## LuBiO3 [Pnma], Na on Lu's site, in the growth that favours it most
ML-r2SCAN with HSE06 band edges results
remark: further charges may be stable
formation energy for EF in the middle of the band gap: -0.96 eV